{"formula": "monoclinic GeS3Zn", "sg": "Cm, No. 8", "xc": "ML-r²SCAN and r²SCAN+rVV10", "static ε_r": 8.7}
{"formula": "triclinic AsBiMgO5", "sg": "P-1, No. 2", "xc": "ML-r²SCAN+U and HSE06", "static ε_r": 11.7}
{"formula": "Mn2Zn6Fe4Te9O3", "sg": "C2/c", "xc": "ML-r²SCAN and PBEsol+U", "static ε_r": 15.7}
{"formula": "orthorhombic Al6Mg4O12Te", "sg": "Pmma, No. 51", "xc": "ML-DFT (r2SCAN)", "static ε_r": 8.9}
{"formula": "monoclinic Cd6STe5", "sg": "C2/m, No. 12", "xc": "ML-DFT (r2SCAN)", "static ε_r": 32.2}
{"formula": "monoclinic Mn2S4Ti", "sg": "C2/m, No. 12", "xc": "ML-r²SCAN and r²SCAN+rVV10", "static ε_r": 40.8}
{"formula": "orthorhombic AlBiO6Sr3", "sg": "Pbca, No. 61", "xc": "ML-DFT (r2SCAN)", "static ε_r": 14.0}
{"formula": "C9H12ClN", "sg": "P-1", "xc": "ML-r²SCAN and r²SCAN+rVV10", "static ε_r": 3.92}
{"formula": "tetragonal BaBr4Cu", "sg": "I4/mcm, No. 140", "xc": "ML-PBEsol+U", "static ε_r": 7.9}
{"formula": "orthorhombic Cu3O5Ra2", "sg": "Cmmm, No. 65", "xc": "ML-r²SCAN and HSE06", "static ε_r": 12.5}
{"formula": "Pb2ZnMoO6", "sg": "Imm2", "xc": "ML-r²SCAN+U, with HSE06's ε∞", "static ε_r": 45.9}
{"formula": "monoclinic O9Te2V2", "sg": "P2_1/c, No. 14", "xc": "ML-DFT (r2SCAN)", "static ε_r": 24.7}